Q: What does ML-r²SCAN give for NdNi2Pd2 [I4/mmm]?
A: The interband part of Im ε(ω) at a photon energy of 3 eV is 13.2.

Q: What does ML-r²SCAN give for Mg2Al3Ge3 [Pmmm]?
A: The interband part of Im ε(ω) at a photon energy of 3 eV is 13.4.

Task: estimate the ML-r²SCAN result for Zr2NiZn3 [P63/mmc].
Answer: interband part of Im ε(ω) at a photon energy of 3 eV 11.5

Q: What does ML-r²SCAN give for Y4IrNi2Al [R-3m]?
A: The interband part of Im ε(ω) at a photon energy of 3 eV is 11.0.

Q: What does ML-r²SCAN give for ErCrCoSi2 [Cmme]?
A: The interband part of Im ε(ω) at a photon energy of 3 eV is 13.3.

Q: What does ML-r²SCAN give for Y8Zr8TiGa7 [Cm]?
A: The interband part of Im ε(ω) at a photon energy of 3 eV is 12.6.

Task: estimate the ML-r²SCAN result for Nb4GeSn3 [Pmm2].
Answer: interband part of Im ε(ω) at a photon energy of 3 eV 15.7

Task: estimate the ML-r²SCAN result for Ba2Zn2P4PdPt10 [R-3m].
Answer: interband part of Im ε(ω) at a photon energy of 3 eV 11.5

Task: estimate the ML-r²SCAN result for HfV3Ni15P16 [R-3m].
Answer: interband part of Im ε(ω) at a photon energy of 3 eV 13.0

Task: estimate the ML-r²SCAN result for BaZnGaNi4 [Pmc21].
Answer: interband part of Im ε(ω) at a photon energy of 3 eV 9.4

Q: What does ML-r²SCAN give for La8C2N3 [C2/m]?
A: The interband part of Im ε(ω) at a photon energy of 3 eV is 6.73.

Q: What does ML-r²SCAN give for Zr4BeSiB6 [Pmm2]?
A: The interband part of Im ε(ω) at a photon energy of 3 eV is 15.2.

Task: estimate the ML-r²SCAN result for HfTiMoCu [P4mm].
Answer: interband part of Im ε(ω) at a photon energy of 3 eV 19.1

Task: estimate the ML-r²SCAN result for Ca5Mn2Al [I4/mcm].
Answer: interband part of Im ε(ω) at a photon energy of 3 eV 4.69

Q: What does ML-r²SCAN+rVV10 give for Ba3Gd2Te4 [C2/m]?
A: The interband part of Im ε(ω) at a photon energy of 3 eV is 2.53.

Task: estimate the ML-r²SCAN result for SrNi4Ge4 [I4/m].
Answer: interband part of Im ε(ω) at a photon energy of 3 eV 13.8